## Ti3Te7Pt21C8S [I4/mmm], (301) surface
ML-r²SCAN results
workfunction: 4.87 eV

## non-crystalline In17.4Ti9.4Sn9.4O63.8
ML-r2SCAN+rVV10 results
remark: a learned potential made the glass
energy of formation: -2.20 eV atom⁻¹

## tetragonal Y6Zn18GaSi31Sn [I-4, #82]
ML-r²SCAN results
bulk modulus: 89 GPa

## tetragonal SrZrN2 [P4/nmm, #129], (1 1 1) surface
ML-r²SCAN results
surface energy σ: 1.18 J m-2

## orthorhombic Ti4WSi5As5 [Pmm2, #25]
ML-r²SCAN results
plasma frequency: 2.83 eV

## Tl3Zr in contact with amorphous HfO2
ML-r²SCAN results
remark: a learned potential made the glass; this method failed a lab check
effective metal work function: 3.64 eV

## non-crystalline Zn27.1Si15.3O57.6
ML-r2SCAN+rVV10 results
remark: a learned potential made the glass
energy of formation: -2.21 eV atom⁻¹

## hexagonal YNiP [P-6m2, #187]
ML-r²SCAN results
electron-phonon resistivity at 300 K: 26.2 μΩ·cm